Surrogate-model predictions

At the ML-estimated HSE06 level, a nearest-neighbor pair of a Sn atom occupying a Si site and Sn substituting for Si in α-quartz SiO2 (space group P3221) shows a pair binding energy (Sn_Si(-1) + Sn_Si(0) → Sn_Si–Sn_Si(-1)) of 0.13 eV.